| Formula | Space group | Case | Functional | Remark | Result |
|---|---|---|---|---|---|
| amorphous Al₀.₁₄Se₀.₈₆ | - | - | ML-r2SCAN+rVV10 | a learned potential made the glass | formation energy -0.2 eV per atom |
| NaLiAg₂GeTe₂Se₂ | Fmm2 | - | ML-DFT-r2SCAN | - | high-frequency dielectric constant 7.7 |
| Al₀.₀₆₂₅Ga₀.₉₃₇₅As₀.₅Sb₀.₅/AlP heterostructure (substrate: GaAs(110)) | - | - | ML-HSE06 with spin–orbit coupling | this method failed a lab check | valence band offset ΔE_v (positive if lower in AlP) 1.6 eV |
| MnAu₃ | R3̄m | - | ML-DFT-r2SCAN | - | incompressibility 135 GPa |
| Sr₆FeRh₃O₁₂ | R32 | - | ML-DFT-HSE06 | - | high-frequency dielectric constant 4.6 |
| B₅O₃N₃ | Ama2 | - | ML-PBEsol+U | without LO-TO splitting | maximum zone-center phonon frequency (no LO-TO splitting) 1481 cm⁻¹ |
| amorphous Ta₀.₆₆Hf₀.₂₃Al₀.₁₁O₂.₂₈ | - | - | ML-r2SCAN with HSE06's shift | a learned potential made the glass; this method failed a lab check | estimated band gap energy by the Tauc method 4.8 eV |
| AlCr₆Ga₂Rh₃ | Cmmm | - | ML-DFT-HSE06 | - | estimated bandgap energy 0.0 eV |
| YZnGa3 | I4mm | - | ML-DFT-r2SCAN | - | E_f -0.5 eV per atom |
| RbLiPbO3 | P21/m | - | ML-DFT-r2SCAN | - | electron effective mass m* 0.5 m_e |
| (110) sodalite-type Ca₄Al₆O₁₃ surface | - | - | ML-RPBE | - | RPBE-calculated sulfur adsorption energy ΔE_S* -0.5 eV |
| Sr8Fe2Ru2O13 | C2/m | at 300 K | ML-r2SCAN+U | - | monoisotopic lattice thermal conductivity 4 W/m·K |
| Hf₆OTa | R32 | Ta_O–O_Ta double antisite, charge: 0 | ML-DFT-r2SCAN | - | E_f (close antisite pair) 3.3 eV |
| (011̄2) Al₂Hf₅N₃ surface | R3̄m | - | ML-DFT-r2SCAN | - | surface energy per unit area 1.8 J/m^2 |
| (001) Sr₂IrSn₈ surface | P4/mmm | - | ML-DFT-r2SCAN | - | work function φ 3.7 eV |
| BiTe3 | Cmcm | (010) surface | ML-r2SCAN+rVV10 | - | surface energy per unit area 0.2 J/m^2 |
| single-layer HfS₂/Ta (111) | - | - | ML-r2SCAN+rVV10 with HSE06 band edges | this method failed a lab check | Schottky barrier height for electrons 0.5 eV |
| ThO₂ (111) [Fm3̄m]/BaMoO₄ (001) [I4₁/a] interface, fit 2 | - | - | ML-r2SCAN+rVV10 with HSE06 band edges | - | valence band offset ΔE_v (positive if lower in BaMoO₄) 1.2 eV |
| amorphous silicon zirconium oxynitride (Zr/(Si+Zr) = 0.11, N/(N+O) = 0.28) | - | - | ML-r2SCAN with HSE06's shift | a learned potential made the glass; this method failed a lab check | estimated band gap energy by the Tauc method 4.3 eV |
| BaWO₄ | I4₁/amd | - | ML-r2SCAN+rVV10 | - | estimated bandgap energy 5.1 eV |
| Mn₅Ga₆O₁₄ | Cmc2₁ | - | ML-PBE0 | - | high-frequency dielectric constant 3.4 |
| Na₃Ga₃Sb₄ | I4̄3d | at 300 K | ML-DFT-r2SCAN | - | monoisotopic lattice thermal conductivity 0.9 W/m·K |
| Lu | Im-3m | dilute Cu solute | ML-DFT-r2SCAN | - | solution energy referenced to the solute's elemental chemical potential 0.3 eV |
| Sc2Te2Se | Imm2 | at 300 K | ML-r2SCAN+rVV10 | - | monoisotopic lattice thermal conductivity 5 W/m·K |